Properties predicted by machine learning (not first-principles results)

ML-DFT (r2SCAN) gives La2NiAs2 in C2/m a spin polarization of the current of 3 %.
ML-DFT (r2SCAN) predicts that CaY3V4O16 in #115 has a spin polarization of the current of -98 %.
ML-r²SCAN+rVV10 predicts that Eu2CdAs2 in #36 has a spin polarization of the current of 83 %.
ML-DFT (r2SCAN) gives ScTaRuGe in F-43m a spin polarization of the current of 36 %.
ML-DFT (r2SCAN) predicts that SrCaNi2Ag2 in #164 has a spin polarization of the current of 15 %.
ML-DFT (r2SCAN) gives Mg10Al3NiAu2 in #12 a spin polarization of the current of 19 %.
ML-DFT (r2SCAN) gives In2Fe3Mg in #194 a spin polarization of the current of 66 %.
ML-DFT (r2SCAN) gives MnBe4Zn in #12 a spin polarization of the current of 20 %.
ML-DFT (r2SCAN) predicts that Ca6Fe10C7 in #217 has a spin polarization of the current of 23 %.
ML-DFT (r2SCAN) predicts that Ti2Mn5In5Co3Pt5 in I4/mmm has a spin polarization of the current of 40 %.
ML-DFT (r2SCAN) predicts that Ni2B2Pd11Pt in #44 has a spin polarization of the current of 28 %.
ML-DFT (r2SCAN) gives Ca4V9 in #166 a spin polarization of the current of 4 %.
ML-DFT (r2SCAN) gives Mg2MoZrN4 in #10 a spin polarization of the current of 12 %.
ML-DFT (r2SCAN) gives Fe3Ni4Ir2Au24 in #12 a spin polarization of the current of 43 %.
ML-DFT (r2SCAN) gives Ta2FeRu3 in P4/mmm a spin polarization of the current of -13 %.
ML-DFT (r2SCAN) predicts that La2HoAlVCu8 in #156 (remark: 4f moments left out) has a spin polarization of the current of -14 %.
ML-DFT (r2SCAN) predicts that MnRu3 in P-6m2 has a spin polarization of the current of 7 %.
ML-DFT (r2SCAN) gives Sc5Fe2Bi in #123 a spin polarization of the current of 29 %.
ML-DFT (r2SCAN) predicts that ScHfNiZn in #8 has a spin polarization of the current of 1 %.
ML-r²SCAN+rVV10 predicts that EuPu2Ag2Se9 in #12 has a spin polarization of the current of 6 %.
ML-DFT (r2SCAN) gives TiNiBiGa in #216 a spin polarization of the current of 15 %.
ML-DFT (r2SCAN) predicts that Sc28V3Zn3Pt14 in #123 has a spin polarization of the current of -11 %.
ML-DFT (r2SCAN) predicts that MnZn2Au8 in #12 has a spin polarization of the current of 28 %.
ML-DFT (r2SCAN) gives Fe4Rh3Pd2 in #12 a spin polarization of the current of 64 %.